Output of a DFT surrogate for real and hypothetical materials (not simulated directly):

## LaIrZnAl in R3m
ML-r2SCAN results
imaginary dielectric function ε_2 (interband only) at 0.5 eV: 59